crystal & symmetry & case & method & remark & result \\
\hline
Cr1 O6 Te1 Ti1 & #163 & - & ML-r2SCAN+U & without LO-TO splitting & highest-frequency Γ mode without LO–TO splitting 747 1/cm \\
film of cubic HfO$_{2}$ (111) on β-YSF (0001) & - & - & ML-r2SCAN+rVV10 with HSE06 band edges & - & VBM of HfO$_{2}$ relative to YSF -0.99 eV \\
Be1 W2 & #140 & W vacancy (V$_{W}$) diffusion, path: the easiest & ML-r2SCAN on a learned potential's paths & - & migration energy ΔE$_{m}$ 2.58 eV \\
Ba1 Ho3 O1 & #12 & - & ML-r²SCAN & 4f levels left out & predicted E$_{gap}$ 0.00 eV \\
amorphous Si95S5 oxide & - & - & ML-r2SCAN with HSE06's shift & a learned potential made the glass; this method failed a lab check & predicted Tauc gap 7.99 eV \\
junction between Ga$_{0.1875}$Al$_{0.8125}$P and ZnSe on Al$_{0.5}$Ga$_{0.5}$P(110) & - & - & ML-HSE06 + SOC & this method failed a lab check & VBM of Al$_{0.8125}$Ga$_{0.1875}$P relative to ZnSe -0.14 eV \\
C3 Nb1 Ta2(001) & #71 & - & ML-r²SCAN & - & work function Φ 3.54 eV \\
junction between Sn$_{0.125}$Si$_{0.875}$ and Ge$_{0.28125}$Si$_{0.71875}$ on Si$_{0.75}$Ge$_{0.25}$(001) & - & - & ML-HSE06 + SOC & this method failed a lab check & VBM of Si$_{0.875}$Sn$_{0.125}$ relative to Si$_{0.71875}$Ge$_{0.28125}$ 0.20 eV \\
N5 P1 Sc4 & #79 & - & ML-r²SCAN & - & ρ(300 K) 35.9 μΩ·cm \\
Ba1 Bi1 F6 Rb1 & #174 & - & ML-HSE & - & ion-clamped dielectric constant 2.58 \\
Lu1 Ni2 O10 Ta1 W1 & #1 & - & ML-HSE & - & ion-clamped dielectric constant 5.41 \\
K(110) on CaZrO3(001) (orthorhombic perovskite structure) & - & - & ML-r2SCAN+rVV10 with HSE06 band edges & - & n-SBH 0.84 eV \\